Calculated results with some random noise added

crystal; symmetry; system; functional; remark; result
HfZrO4 (HZO); Pc, #7; defect pair of oxygen-site carbon and hydrogen in an interstitial position, ordered alloy phase; approximate HSE06; -; transition level above valence band (-1/-3) 5.07 eV
4H-SiC; P63mc; P on C's site next to a vacancy of C; approximate HSE06; -; binding energy (positive if they attract) (P_C(+1) + v_C(+1) → P_C–v_C(+2)) 0.45 eV
c-silicon; -; defect pair of a substitutional boron impurity and the silicon self-interstitial; approximate HSE06; -; transition level above valence band (+1/-1) 0.99 eV
theta-alumina; -; defect pair of oxygen-site nitrogen and aluminum-site silicon; approximate HSE06; -; binding energy (positive if they attract) (between neutral defects) 4.71 eV
monoclinic hafnium oxide; -; defect pair of hafnium-site lutetium and hafnium-site yttrium; approximate HSE06; -; transition level above valence band (0/-2) 0.77 eV
wurtzite gallium nitride; -; defect pair of gallium-site calcium and gallium-site silicon; approximate HSE06; -; binding energy (positive if they attract) (Ca_Ga(0) + Si_Ga(+1) → Ca_Ga–Si_Ga(+1)) 0.32 eV
bulk 2H-tungsten disulfide; -; interstitial chlorine diffusion, -1 charge state; approximate HSE06; r2SCAN's barrier changed by -0.32 eV from the smaller supercell to the larger, so it may not be converged in the cell's size; migration barrier (within the (0 0 1) plane) 1.35 eV
α-quartz silica; P3221, #154; defect pair of silicon-site carbon and oxygen-site fluorine; approximate HSE06; the host may rearrange around F_O(0); binding energy (positive if they attract) (between neutral defects) 2.36 eV